{"formula": "La6CrAgC", "sg": "P-6, no. 174", "xc": "ML-DFT (r2SCAN)", "G [GPa]": 14.9}
{"formula": "GaSi2C2N", "sg": "Pm, no. 6", "xc": "ML-DFT (r2SCAN)", "G [GPa]": 172}
{"formula": "Y4Ti2In3N8", "sg": "Pm, no. 6", "xc": "ML-DFT (r2SCAN)", "G [GPa]": 63}
{"formula": "Ra8SrCa2", "sg": "C2/m, no. 12", "xc": "ML-DFT (r2SCAN)", "G [GPa]": 5.6}
{"formula": "CaLa4Ga5", "sg": "Fm-3m", "xc": "ML-DFT (r2SCAN)", "G [GPa]": 26.7}
{"formula": "ScRuBeZn", "sg": "Pmma", "xc": "ML-r²SCAN+rVV10", "G [GPa]": 53}
{"formula": "Tl3B3As", "sg": "P4/mmm, no. 123", "xc": "ML-DFT (PBEsol)", "G [GPa]": 16.5}
{"formula": "Ca2CuAu2", "sg": "Immm, no. 71", "xc": "ML-DFT (r2SCAN)", "G [GPa]": 23.5}
{"formula": "Mg8In16Te3Se9S20", "sg": "P-1", "xc": "ML-r²SCAN+rVV10", "G [GPa]": 20.3}
{"formula": "Hf3Mn3Fe11Cu", "sg": "P4/mmm, no. 123", "xc": "ML-DFT (r2SCAN)", "G [GPa]": 64}
{"formula": "Y19Hf3Sc2Ag6", "sg": "P4212", "xc": "ML-DFT (r2SCAN)", "G [GPa]": 25.8}
{"formula": "CsHgSb", "sg": "P-4, no. 81", "xc": "ML-r²SCAN+rVV10", "G [GPa]": 9.4}
{"formula": "Zr5TaSi4", "sg": "P-1", "xc": "ML-DFT (PBEsol)", "G [GPa]": 92}
{"formula": "CdAsP", "sg": "I212121, no. 24", "xc": "ML-DFT (r2SCAN)", "G [GPa]": 25.0}
{"formula": "PdPtZnAl", "sg": "F-43m, no. 216", "xc": "ML-DFT (r2SCAN)", "G [GPa]": 32.3}
{"formula": "LaLuH6", "sg": "Pmmn", "xc": "ML-DFT (r2SCAN)", "G [GPa]": 48.5}
{"formula": "RaSnAs2", "sg": "I4/mcm, no. 140", "xc": "ML-r²SCAN+rVV10", "G [GPa]": 25.4}
{"formula": "Hf3Cd3O", "sg": "Fd-3m, no. 227", "xc": "ML-DFT (PBEsol)", "G [GPa]": 60}
{"formula": "La2AgAu", "sg": "Pm, no. 6", "xc": "ML-DFT (r2SCAN)", "G [GPa]": 15.3}
{"formula": "Ni2AgPd3Ga4", "sg": "P-4m2, no. 115", "xc": "ML-DFT (r2SCAN)", "G [GPa]": 34.5}
{"formula": "SrIr2Sn2", "sg": "P3m1, no. 156", "xc": "ML-DFT (r2SCAN)", "G [GPa]": 36.0}
{"formula": "La3C2", "sg": "R-3m, no. 166", "xc": "ML-DFT (r2SCAN)", "G [GPa]": 12.4}
{"formula": "Sc6PdPt5", "sg": "Cmmm", "xc": "ML-DFT (r2SCAN)", "G [GPa]": 41.9}
{"formula": "SrIr4In6", "sg": "I-42m, no. 121", "xc": "ML-DFT (r2SCAN)", "G [GPa]": 37.1}
{"formula": "La6Zn3CuBi3Au", "sg": "P2", "xc": "ML-DFT (r2SCAN)", "G [GPa]": 25.8}
{"formula": "BaSr2Mn6Co3S12", "sg": "P21, no. 4", "xc": "ML-DFT (r2SCAN)", "G [GPa]": 21.4}
{"formula": "NaGdGe28Te6Se24", "sg": "P1, no. 1", "xc": "ML-DFT (r2SCAN)", "G [GPa]": 14.4}
{"formula": "CuAu3Ga3AlTe8", "sg": "P2, no. 3", "xc": "ML-r²SCAN+rVV10", "G [GPa]": 18.7}
{"formula": "ordered LiZn0.5Cd0.5In3P4", "sg": "P-43m, no. 215", "xc": "ML-r²SCAN+rVV10", "G [GPa]": 32.7}
{"formula": "Li2ThSb2", "sg": "P-3m1", "xc": "ML-r²SCAN+rVV10", "G [GPa]": 26.9}
{"formula": "Sr6SePo5", "sg": "C2/m, no. 12", "xc": "ML-r²SCAN+rVV10", "G [GPa]": 21.3}
{"formula": "CoGeMoSe6", "sg": "P-6", "xc": "ML-r²SCAN+rVV10", "G [GPa]": 21.7}